Estimates, from a fitted model

For each compound: ML-estimated formation enthalpy [eV/at.]; ML-estimated thermal conductivity [W/(cm K)]; ML-estimated Young's modulus [GPa]
NbTiPd2 -0.43, 0.205, 142
Pd2C 0.10, 0.262, 124
Na0.6Mg0.9Co0.1O2 -2.10, 0.0354, 99
tetragonal Ir4ErAl8 (I4/mmm) -0.84, 0.185, 214
ScBr2 -1.83, 0.0212, 32.9
orthorhombic ErBa2O6P (Pnma) -3.40, 0.0239, 162
GaSmO3 -3.09, 0.061, 232
MnPtO2 -1.38, 0.71, 171